Ge2MoO7 [P32] by ML-r2SCAN -> hole effective mass 9.9 m_e
Ag2Zn3Cl8 [P-421m] by ML-r2SCAN+rVV10 -> hole effective mass 4.1 m_e
Bi4Sr3O9 [P-1] by ML-r2SCAN -> hole effective mass 4.9 m_e
Cd12Te15As8S9 [P-1] by ML-r2SCAN+rVV10 -> hole effective mass 1.12 m_e
FeLiF4 [P21/c] by ML-r2SCAN+U -> hole effective mass 8.8 m_e
LaPoF [P63/mmc] by ML-r2SCAN -> hole effective mass 0.62 m_e
PtLa2H4 [Pmmn] by ML-r2SCAN -> hole effective mass 0.73 m_e
H31C22N9O6 [C2221] by ML-r2SCAN+rVV10 -> hole effective mass 10.5 m_e